Task: estimate the ML-HSE06 with spin–orbit coupling result for the InAlAs (In fraction 0.4375)–In0.125Ga0.875As0.75P0.25 heterointerface, pseudomorphic on GaAs(001) (remark: this method failed a lab check).
Answer: conduction band discontinuity ΔEc (positive if higher in In0.125Ga0.875As0.75P0.25) -0.19 eV

Q: What does ML-HSE06 with spin–orbit coupling give for the In0.375Ga0.625As0.3125Sb0.6875–InAlAs (In fraction 0.8125) heterointerface, pseudomorphic on In0.25Al0.75As(001) (remark: this method failed a lab check)?
A: The conduction band discontinuity ΔEc (positive if higher in In0.8125Al0.1875As) is -0.37 eV.

Q: What does ML-HSE06 with spin–orbit coupling give for the In0.6875Ga0.3125As0.625Sb0.375–indium phosphide heterointerface, pseudomorphic on GaSb(001) (remark: this method failed a lab check)?
A: The conduction band discontinuity ΔEc (positive if higher in InP) is 0.26 eV.

Q: What does ML-HSE06 with spin–orbit coupling give for the GeSn (Sn fraction 0.125)–SiGe (Ge fraction 0.3125) heterointerface, pseudomorphic on Si(001) (remark: this method failed a lab check)?
A: The conduction band discontinuity ΔEc (positive if higher in Si0.6875Ge0.3125) is -0.15 eV.

Q: What does ML-HSE06 with spin–orbit coupling give for the Al0.75Ga0.25As0.25Sb0.75–indium phosphide heterointerface, pseudomorphic on InP(110) (remark: this method failed a lab check)?
A: The conduction band discontinuity ΔEc (positive if higher in InP) is -0.53 eV.

Q: What does ML-HSE06 with spin–orbit coupling give for the GaAsP (P fraction 0.25)–Al0.6875Ga0.3125As0.625P0.375 heterointerface, pseudomorphic on Ge(110) (remark: this method failed a lab check)?
A: The conduction band discontinuity ΔEc (positive if higher in Al0.6875Ga0.3125As0.625P0.375) is 0.07 eV.

Q: What does ML-HSE06 with spin–orbit coupling give for In0.6875Ga0.3125As0.3125P0.6875/Hg0.3125Zn0.6875S0.9375Se0.0625 on Ge(110) (remark: this method failed a lab check)?
A: The conduction band discontinuity ΔEc (positive if higher in Hg0.3125Zn0.6875S0.9375Se0.0625) is -0.34 eV.

Q: What does ML-HSE06 with spin–orbit coupling give for the AlGaAs (Al fraction 0.6875)–GaAsP (P fraction 0.5625) heterointerface, pseudomorphic on Al0.5Ga0.5As(001) (remark: this method failed a lab check)?
A: The conduction band discontinuity ΔEc (positive if higher in GaAs0.4375P0.5625) is -0.02 eV.

Q: What does ML-HSE06 with spin–orbit coupling give for GaAs0.6875Sb0.3125/ZnS on InP(001) (remark: this method failed a lab check)?
A: The conduction band discontinuity ΔEc (positive if higher in ZnS) is 0.19 eV.

Task: estimate the ML-HSE06 with spin–orbit coupling result for MgS0.3125Se0.6875/AlAs0.5P0.5 on GaAs(001) (remark: this method failed a lab check).
Answer: conduction band discontinuity ΔEc (positive if higher in AlAs0.5P0.5) -0.35 eV

Task: estimate the ML-HSE06 with spin–orbit coupling result for Al0.375Ga0.625Sb/InAs0.75P0.25 on InAs(001) (remark: this method failed a lab check).
Answer: conduction band discontinuity ΔEc (positive if higher in InAs0.75P0.25) -1.12 eV

Q: What does ML-HSE06 with spin–orbit coupling give for the InGaAs (In fraction 0.875)–InAlAs (In fraction 0.375) heterointerface, pseudomorphic on GaSb(001) (remark: this method failed a lab check)?
A: The conduction band discontinuity ΔEc (positive if higher in In0.375Al0.625As) is 0.78 eV.

Q: What does ML-HSE06 with spin–orbit coupling give for the In0.0625Ga0.9375As0.75P0.25–InGaP (In fraction 0.375) heterointerface, pseudomorphic on InP(001) (remark: this method failed a lab check)?
A: The conduction band discontinuity ΔEc (positive if higher in In0.375Ga0.625P) is 0.24 eV.

Q: What does ML-HSE06 with spin–orbit coupling give for ZnO/In0.125Al0.1875Ga0.6875N on Al0.6875Ga0.3125N(0001) (remark: this method failed a lab check)?
A: The conduction band discontinuity ΔEc (positive if higher in In0.125Al0.1875Ga0.6875N) is 0.22 eV.

Q: What does ML-HSE06 with spin–orbit coupling give for the AlGaN (Al fraction 0.5)–InGaP (In fraction 0.1875) heterointerface, pseudomorphic on Al0.0625Ga0.9375N(0001) (remark: this method failed a lab check)?
A: The conduction band discontinuity ΔEc (positive if higher in In0.1875Ga0.8125P) is -0.38 eV.

Task: estimate the ML-HSE06 with spin–orbit coupling result for Si0.375Ge0.625/Si0.9375Sn0.0625 on Si0.5Ge0.5(001) (remark: this method failed a lab check).
Answer: conduction band discontinuity ΔEc (positive if higher in Si0.9375Sn0.0625) -0.39 eV

Q: What does ML-HSE06 with spin–orbit coupling give for the indium arsenide–InGaAs (In fraction 0.0625) heterointerface, pseudomorphic on GaSb(001) (remark: this method failed a lab check)?
A: The conduction band discontinuity ΔEc (positive if higher in In0.0625Ga0.9375As) is 0.15 eV.

Q: What does ML-HSE06 with spin–orbit coupling give for the GeSn (Sn fraction 0.09375)–SiGe (Ge fraction 0.0625) heterointerface, pseudomorphic on Si(110) (remark: this method failed a lab check)?
A: The conduction band discontinuity ΔEc (positive if higher in Si0.9375Ge0.0625) is 0.11 eV.

Task: estimate the ML-HSE06 with spin–orbit coupling result for the InGaAs (In fraction 0.25)–In0.9375Al0.0625As0.6875P0.3125 heterointerface, pseudomorphic on GaAs0.5625Sb0.4375(001) (remark: this method failed a lab check).
Answer: conduction band discontinuity ΔEc (positive if higher in In0.9375Al0.0625As0.6875P0.3125) -0.02 eV

Q: What does ML-HSE06 with spin–orbit coupling give for the Hg0.4375Cd0.5625S0.6875Se0.3125–InAlAs (In fraction 0.875) heterointerface, pseudomorphic on GaSb(001) (remark: this method failed a lab check)?
A: The conduction band discontinuity ΔEc (positive if higher in In0.875Al0.125As) is 0.22 eV.

Task: estimate the ML-HSE06 with spin–orbit coupling result for the Hg0.6875Cd0.0625Mg0.25S0.6875Te0.3125–InPSb (Sb fraction 0.3125) heterointerface, pseudomorphic on GaSb(001) (remark: this method failed a lab check).
Answer: conduction band discontinuity ΔEc (positive if higher in InP0.6875Sb0.3125) 0.36 eV

Task: estimate the ML-HSE06 with spin–orbit coupling result for the ZnCdSe (Zn fraction 0.375)–Cd0.5625Mg0.4375S0.6875Te0.3125 heterointerface, pseudomorphic on GaSb(110) (remark: this method failed a lab check).
Answer: conduction band discontinuity ΔEc (positive if higher in Cd0.5625Mg0.4375S0.6875Te0.3125) 0.43 eV

Task: estimate the ML-HSE06 with spin–orbit coupling result for the germanium–AlGaAs (Al fraction 0.75) heterointerface, pseudomorphic on ZnS0.75Te0.25(110) (remark: this method failed a lab check).
Answer: conduction band discontinuity ΔEc (positive if higher in Al0.75Ga0.25As) 0.01 eV

Task: estimate the ML-HSE06 with spin–orbit coupling result for the AlAsP (P fraction 0.25)–InAlAs (In fraction 0.4375) heterointerface, pseudomorphic on GaAs0.5P0.5(001) (remark: this method failed a lab check).
Answer: conduction band discontinuity ΔEc (positive if higher in In0.4375Al0.5625As) 0.13 eV